{"compound": "Ge/Si0.28125Ge0.65625Sn0.0625 on Si0.5Ge0.5(001)", "method": "ML-HSE06+SOC", "remark": "this method failed a lab check", "conduction band lineup (Si0.28125Ge0.65625Sn0.0625 measured from Ge) [eV]": -0.1}